Neural-network predictions (not calculations):

* HfSiAg2Ge3O11 (space group R3, rhombohedral): ML-r2SCAN clamped-ion permittivity ε∞ computed with the r2SCAN functional 3.39
* Sr3B2O9 (space group C2/m, monoclinic): ML-r2SCAN clamped-ion permittivity ε∞ computed with the r2SCAN functional 2.79
* GdSn6SbO16 (space group P2, monoclinic): ML-HSE06, on the structure from r2SCAN+U clamped-ion dielectric permittivity ε(∞) 3.89
* barium magnesium dysprosium oxide (BaMgDy4O8) (space group Pmc21, orthorhombic): ML-PBE0 clamped-ion dielectric permittivity ε(∞) 3.76
* RbLuP2S6 (space group Cmcm, orthorhombic): ML-r2SCAN clamped-ion dielectric permittivity ε(∞) 4.32
* Ba2CuGe2O7 (space group P-421m): ML-r2SCAN and HSE06 clamped-ion dielectric permittivity ε(∞) 3.09
* thallium indium iodide (Tl2InI3) (space group Immm, orthorhombic): ML-HSE06 clamped-ion dielectric permittivity ε(∞) 6.09
* BaMg2ZnIn2Ag2Se8 (space group I-4): ML-r2SCAN clamped-ion permittivity ε∞ computed with the r2SCAN functional 6.15
* Ca5Nb2Si6O22 (space group P21212, orthorhombic): ML-r2SCANh clamped-ion dielectric permittivity ε(∞) 2.94
* Si2(SO4)F2 (space group R3, rhombohedral): ML-r2SCAN clamped-ion dielectric permittivity ε(∞) 2.20
* C6H8CaSe4 (space group C2/c, monoclinic): ML-HSE06 clamped-ion dielectric permittivity ε(∞) 3.79
* cerium thorium nitride (CeTh2N4) (space group Pbam, orthorhombic): ML-r2SCAN clamped-ion permittivity ε∞ computed with the r2SCAN functional 8.9
* calcium indium antimonide (Ca3InSb3) (space group Pnma, orthorhombic): ML-r2SCAN clamped-ion permittivity ε∞ computed with the r2SCAN functional 11.6
* magnesium tin selenide (Mg2SnSe4) (space group P4122, tetragonal): ML-r2SCAN and r2SCAN+rVV10 clamped-ion dielectric permittivity ε(∞) 6.74
* scandium titanium oxide (ScTiO3) (space group R-3, rhombohedral): ML-r2SCAN+U and HSE06 clamped-ion dielectric permittivity ε(∞) 4.82
* sodium bismuth fluoride (space group P1, triclinic): ML-r2SCAN clamped-ion dielectric permittivity ε(∞) 2.73
* Rb2Hf3O6(O2) (space group P21/m, monoclinic): ML-r2SCAN0 clamped-ion dielectric permittivity ε(∞) 2.83
* PNF2 (space group Cmc21, orthorhombic): ML-r2SCAN and r2SCAN+rVV10 clamped-ion dielectric permittivity ε(∞) 2.24
* calcium tantalum nitride (Ca3TaN3) (space group Cmcm, orthorhombic): ML-HSE06 clamped-ion dielectric permittivity ε(∞) 7.54
* mercury rhodium selenide (HgRh2Se4) (space group Fd-3m, cubic): ML-r2SCAN clamped-ion permittivity ε∞ computed with the r2SCAN functional 16.9
* cesium lutetium niobium oxide (Cs3LuNb2O8) (space group P-3m1, trigonal): ML-HSE06 clamped-ion dielectric permittivity ε(∞) 3.06
* InGa2Te3 (space group Pnma): ML-HSE06 clamped-ion dielectric permittivity ε(∞) 8.9
* potassium monophosphide (space group P212121, orthorhombic): ML-HSE06 clamped-ion dielectric permittivity ε(∞) 5.40
* Cu2InCrO4 (space group P-3m1): ML-r2SCAN+U and HSE06 clamped-ion dielectric permittivity ε(∞) 4.96
* scandium zinc bismuth oxide (Sc2Zn3Bi2O9) (space group P21212, orthorhombic): ML-HSE06 clamped-ion dielectric permittivity ε(∞) 4.46
* barium tantalum niobium oxide (BaTaNbO6) (space group R3, rhombohedral): ML-HSE06 clamped-ion dielectric permittivity ε(∞) 3.79
* CaLaCuTe2Se (space group C2): ML-HSE06 clamped-ion dielectric permittivity ε(∞) 7.90
* radium zirconium titanium oxide (Ra3Zr2TiO9) (space group P-3m1, trigonal): ML-r2SCAN clamped-ion dielectric permittivity ε(∞) 4.99
* copper zinc fluoride (CuZnF4) (space group I4/mcm, tetragonal): ML-r2SCAN and HSE06 clamped-ion dielectric permittivity ε(∞) 2.45
* ZnAlAsS (space group Pca21, orthorhombic): ML-HSE06 clamped-ion dielectric permittivity ε(∞) 6.57
* beryllium thorium nitride (Be4ThN4) (space group P21, monoclinic): ML-HSE06 clamped-ion dielectric permittivity ε(∞) 5.73
* ScAsSe3 (space group R3m, rhombohedral): ML-r2SCAN clamped-ion dielectric permittivity ε(∞) 14.2